# Learned estimates of DFT results for materials that may not exist

With ML-r²SCAN, we obtain for U2CaBaO8 (space group R-3m) (remark: without LO-TO splitting) a highest optical phonon frequency at Γ of 730 1/cm.
With ML-r2SCAN, quasi-harmonic to first order, we obtain for HgLu2Br5Cl3 (space group F222) a r2SCAN-calculated average linear thermal expansivity at room temperature of 22.6 ×10⁻⁶ K⁻¹.
With ML-r²SCAN, we obtain for GaFrSCl2 (1 0 1) (space group Immm) an ionization potential (IP) of 6.02 eV.
Calculations on a Re(0001)/tetragonal zirconia-structured HfO2(101) stack with ML-r2SCAN+rVV10 (remark: this method failed a lab check) yield an interfacial work of separation of 1.54 J/m2.
With ML-r²SCAN, we obtain for a GaPt3 contact on InP(100) an areal energy density of the interface of 0.22 J/m2.
Calculations on ZnS0.875Se0.125/Al0.1875Ga0.8125P on GaP(110) with ML-HSE06 + spin-orbit coupling (remark: this method failed a lab check) yield a band offset VBM(first layer) − VBM(second layer) of -0.89 eV.
Calculations on the amorphous HfSiO4–Ir3Co interface with ML-r²SCAN (remark: a learned potential made the glass) yield an unrelaxed work of separation of 0.99 J/m2.
Calculations on HgBe3S4 (space group I-42m) with ML-r²SCAN yield a high-frequency dielectric constant ε∞ (r2SCAN) of 5.78.
Calculations on amorphous In62Si32Ca6 oxynitride with 34% N with ML-r2SCAN+rVV10 (remark: a learned potential made the glass) yield a ΔEf of -1.72 eV per atom.
With ML-r²SCAN, we obtain for paired Ir-on-Ru and Ru-on-Ir antisites in IrRuO4 (space group I41md) (charge: 0) a total energy change on exchanging the positions of two nearby atoms of 0.02 eV.
Calculations on an indium antisite on the nitrogen site (In_N) in In14AcBN16 (space group Cm) with ML-HSE (remark: further charges may be stable) yield a (+/0) CTL above the VBM of 1.08 eV.
With ML-r2SCAN+rVV10 with HSE06 band edges, we obtain for a nitrogen interstitial (N_i) in MoMg3N4 (space group P-6m2) (remark: further charges may be stable) a (+/0) CTL above the VBM of 0.72 eV.
With an ML model of a dielectric-dependent hybrid + spin-orbit coupling, we obtain for a KxNa1−xSbO3 (x = 0.5)/SrSnO3 heterostructure, strained to SrTiO3 (001) (remark: this method failed a lab check) a band offset CBM(second layer) − CBM(first layer) of 2.43 eV.
Calculations on Ca2Sr2Sb2S (space group Fdd2) with ML-r2SCAN and r2SCAN+rVV10 yield an optical dielectric constant of 7.58.
Calculations on GdB6 on diamond(001) with ML-r²SCAN yield an areal energy density of the interface of 3.97 J/m2.
Calculations on MgSrNa (1 0 1) (space group Imma) with ML-GGA-PBEsol yield an E_surf of 0.44 J/m2.
Calculations on BeSe (space group P-62m) with ML-r²SCAN yield an estimated band-gap energy of 2.73 eV.
With ML-r²SCAN, we obtain for crystalline Ti3Ir on amorphous Al2O3 (remark: a learned potential made the glass; this method failed a lab check) an eWF of 3.89 eV.
Calculations on a-Ta0.4Zr0.3Al0.21Si0.09O2.095 with ML-r2SCAN+rVV10 (remark: a learned potential made the glass) yield a ΔEf of -3.23 eV per atom.
With ML-r²SCAN, we obtain for the (101) surface of ErMnOS2 (space group C2/m) an E_surf of 0.73 J/m2.
With ML-r²SCAN, we obtain for SnPdIr2 (space group P4/mmm) an ωp of 4.91 eV.
Calculations on a bromine-on-sulfur substitution (Br_S) in ZrInTbS5 (space group Pnma) (optimal growth conditions for forming the defect) with ML-r2SCAN+rVV10 with HSE06 band edges (remark: further charges may be stable) yield a formation energy with the Fermi level at midgap of 0.12 eV.
Calculations on an AlxGa1−xP (x = 0.9375)/Al0.6875Ga0.3125As0.75Sb0.25 heterostructure, strained to Al0.5625Ga0.4375P (110) with ML-HSE06 + spin-orbit coupling (remark: this method failed a lab check) yield a band offset VBM(first layer) − VBM(second layer) of -1.41 eV.
With ML-r²SCAN, we obtain for PrTiO3 (space group Pnma) (remark: 4f levels left out) an estimated band-gap energy of 0.17 eV.